This document contains no calculations or measurements, only machine-learned estimates of what each named method would give. Some random noise has been added.

Checked the surrogate r2SCAN relaxed separation work for a layer of Ag(111) on a substrate of IrO2(110) (rutile structure) with Al at an areal density of 8.6 nm^-2 sandwiched between them (remark: not checked against measurements) and got about 1.8 J/m2.
If you need the work of separation (relaxed separated slabs minus the joined interface, per unit area, with the impurity on its preferred side) for an interface holding Cl at a dose of 3.0e14 cm^-2 between Ag(111) and ZrO2(-111) (baddeleyite structure) (remark: not checked against measurements), surrogate r2SCAN gives 0.15 J/m2.
Our surrogate r2SCAN+rVV10 estimate of the interfacial work of separation (both surfaces relaxed, impurity retained by the one that binds it more strongly) for Na(110) on baddeleyite-type ZrO2(111) with 14.2 N atoms per square nanometre where the two meet (remark: this method failed a lab check: a work of adhesion's change between two substrates) is 0.81 J/m².
The short answer is that the surrogate r2SCAN relaxed separation work for the NiAl(110)/HfO2(111) (baddeleyite structure) interface after the addition of a sheet density of 4.8e14 Zr atoms per cm² (remark: not checked against measurements) is about 1.4 J/m².
The surrogate r2SCAN+rVV10 result for the relaxed separation work of a layer of RuAl(110) on a substrate of HfO2(210) (polar orthorhombic hafnia structure) with F at an areal density of 4.4 nm^-2 sandwiched between them (remark: this method failed a lab check: a work of adhesion's change between two substrates) is 1.21 J/m2.
At the surrogate r2SCAN+rVV10 level, the work of separation for In(101) on rock salt-type SrO(001) with B at 1.23 monolayer coverage between them (remark: this method failed a lab check: a work of adhesion's change between two substrates) is 1.20 J/m².
Turning to Ag(001) in contact with rutile-type MgF2(110) across an interface containing Cl at an areal density of 6.1 nm^-2 (remark: this method failed a lab check: a work of adhesion's change between two substrates), the surrogate r2SCAN+rVV10 interfacial work of separation (both surfaces relaxed, impurity retained by the one that binds it more strongly) amounts to about 0.3 J/m².
When In(101) deposited over 8.9 atoms of B per square nanometre on Al2O3(0001) (corundum structure) (remark: this method failed a lab check: a work of adhesion's change between two substrates) is treated with surrogate r2SCAN+rVV10, the relaxed work of separation is about 1.1 J/m2.
The short answer is that the surrogate r2SCAN relaxed work of adhesion for the Ag(111)/α-cristobalite-type SiO2(001) boundary decorated with 13.2 O atoms per square nanometre (remark: not checked against measurements) is 1.8 J/m².
In this work, the relaxed adhesion energy (work per area to split the interface, minimized over which surface keeps the impurity) for Ag(001) on Si-ended V3Si(111) (A15 structure) with 2.6e14 Ti atoms per square centimetre trapped beneath the film (remark: this method has passed no lab check, and failed one on pairs that react) at the surrogate r2SCAN+rVV10 level is about 2.6 J/m2.
Applied to the Ag(111)/rutile-type IrO2(100) boundary decorated with 9.9 atoms of S per square nanometre (remark: not checked against measurements), surrogate r2SCAN gives the interfacial work of separation as about 0.31 J/m².
Checked the surrogate r2SCAN relaxed film-substrate work of separation for an overlayer of Pd(001) on wolframite-type InTaO4(-111) with 7.0 Cl atoms per square nanometre at the buried interface (remark: not checked against measurements) and got 0.1 J/m2.
Surrogate r2SCAN+rVV10 | a film of Sb(0001) on Ta2C(01-11) (anti-CdI2 structure) with an amount of N equivalent to 0.62 ML at the interface (remark: this method has passed no lab check, and failed one on pairs that react) | relaxed separation energy per unit area | 0.4 J/m²
Density functional theory with surrogate r2SCAN puts the film-substrate work of separation (including relaxation, with the impurity remaining on the surface where it is more stable) for the Pt(111)/orthorhombic perovskite-type LaInO3(001) boundary decorated with N impurities at 7.2e14 cm⁻² (remark: not checked against measurements) at 0.15 J/m2.
